Rough figures, taken from calculations and perturbed at random

A complex of an Al_Hf substitution and substitutional Ti on the Hf sublattice in Hf0.5Zr0.5O2 in hafnia's polar orthorhombic form, with Hf and Zr in alternate (001) planes was studied in approximate HSE06 (remark: Al_Hf–Ti_Hf can rearrange into a lower defect), where its transition level above valence band (-1/-2) equals 3.83 eV.

The 1NN complex of In on the Ga sublattice with Li at a site normally held by Ga in wurtzite GaN was studied in approximate HSE06, where its transition level above valence band (+1/0) equals -0.34 eV.

Si replacing an Al atom beside C substituting for Al in α-Al2O3 was studied in approximate HSE06 (remark: C_Al–Si_Al(-2) has rearranged away from the named sites; the host may rearrange around C_Al–Si_Al(-2)), where its distance of the -1/-2 level below the conduction band equals 2.3 eV.

N on O's site in alpha-quartz GeO2 was studied in approximate HSE06, where its (0/-1) level measured from the valence band maximum equals 3.87 eV.